Machine-learning estimates, not calculations

The F_O substitutional defect in the first coordination shell of the F interstitial in beta-Ga2O3 [C2/m] was studied in ML-predicted HSE06, where its binding energy for E_F pinned at the host's own trapped hole's level equals -0.02 eV.
Potassium at a germanium site beside fluorine substituting for germanium in Ge-I was studied in ML-HSE06, where its binding energy in the neutral charge state equals 3.8 eV.
Within estimated HSE06, P substituting for Al beside a Mn atom occupying an Al site in alpha-Al2O3 is found to have a binding energy of the pair in charge state +3 of -0.52 eV.
Within ML-HSE06, P on Zr's site next to W on Zr's site in HfZrO4 [Pc] (an ordered alloy) is found to have a complex binding energy, P_Zr(+1) + W_Zr(0) → P_Zr–W_Zr(+1) of 0.25 eV.
Ti on the Si sublattice and one Cl atom in an interstitial position on neighbouring sites in 4H-SiC was studied in ML-HSE06, where its energy gain upon Ti_Si(-1) + Cl_i(+1) → Ti_Si–Cl_i(0) equals 1.59 eV.
A nearest-neighbor pair of Sc substituting for B and an Al_B substitution in bulk hexagonal BN was studied in ML-estimated HSE06, where its association energy for Al_B(0) + Sc_B(+1) → Al_B–Sc_B(+1) equals 0.56 eV.
P occupying one In site directly beside the La-on-In substitution in ZB InP was studied in ML-predicted HSE06, where its binding energy (positive if they attract) (Fermi level at mid-gap) equals 0.26 eV.
Within estimated HSE06, the S_O-H_i pair in anatase TiO2 [I41/amd] is found to have a binding energy (positive if they attract) (Fermi level at the host's own trapped hole's level) of -1.61 eV.
A vacant Hf site paired with a K_i interstitial in monoclinic HfO2 [P21/c] was studied in surrogate HSE06, where its pair binding energy at total charge -3 equals 3.35 eV.
Within estimated HSE06, the Cd_C-O_C complex in C [Fd-3m] is found to have a binding energy with the Fermi level at mid-gap of 5.58 eV.
Within surrogate HSE06, F at a site normally held by S immediately neighbouring a vacant S site in 2H-WS2 [P63/mmc] is found to have a binding energy (positive if they attract) (between neutral defects) of 0.28 eV.
A complex of the H_i defect and P on the Y sublattice at nearest-neighbour separation in C-type Y2O3 was studied in ML-estimated HSE06, where its binding energy (positive if they attract) (P_Y(+2) + H_i(+1) → P_Y–H_i(+3)) equals 0.4 eV.
Ba on Zr's site next to Mg on Zr's site in m-ZrO2 was studied in surrogate HSE06, where its binding energy (positive if they attract) (between neutral defects) equals 1.62 eV.
Substitutional In on the Al site with a single Hf atom replacing Al as its nearest neighbour in wurtzite AlN was studied in surrogate HSE06, where its neutral-state association energy equals 0.14 eV.
A Ca_Ga substitution paired with a Ni interstitial in zinc-blende GaAs was studied in ML-predicted HSE06, where its equilibrium binding energy at the valence band's top equals 0.84 eV.
Within ML-estimated HSE06, interstitial Fe next to interstitial Mn in rutile GeO2 is found to have a binding energy of the pair in charge state +4 of -0.78 eV.
Within ML-HSE06, Na at an interstitial site adjacent to a single Li interstitial in bixbyite In2O3 is found to have a Fermi-level-dependent binding energy at the conduction band's bottom of -0.21 eV.
Sr on Si's site next to Ta on Zr's site in zircon, ZrSiO4 was studied in ML-predicted HSE06, where its stabilization energy of the pair in Sr_Si(-2) + Ta_Zr(+1) → Sr_Si–Ta_Zr(-1) equals 1.11 eV.
Within ML-HSE06, the nearest-neighbour configuration of Fe at a site normally held by Ga and an interstitial Ga atom in wurtzite GaN is found to have a binding energy (positive if they attract) (Fe_Ga(0) + Ga_i(+3) → Fe_Ga–Ga_i(+3)) of 1.03 eV.
Be on O's site next to interstitial Cr in wurtzite BeO was studied in ML-predicted HSE06, where its binding energy of the pair in charge state 0 equals 4.89 eV.
Within ML-predicted HSE06, a complex of In substituting for Si and a Si atom occupying a N site in beta-Si3N4 [P63/m] is found to have a complex binding energy for total charge +3 of 4.83 eV.
The Ga_Ge substitutional defect paired with Na at an interstitial site at nearest-neighbour distance in SiGe, ordered as zinc blende (the real alloy is random) was studied in ML-HSE06, where its binding energy in the neutral charge state equals 1.58 eV.
A vacancy of O next to interstitial Cu in hafnon (HfSiO4) was studied in estimated HSE06, where its binding energy (positive if they attract) (v_O(-1) + Cu_i(-1) → v_O–Cu_i(-2)) equals 2.47 eV.
Cu occupying one Si site in the first coordination shell of the N_i defect in α-quartz SiO2 was studied in estimated HSE06, where its binding energy, neutral complex from neutral partners equals 4.38 eV.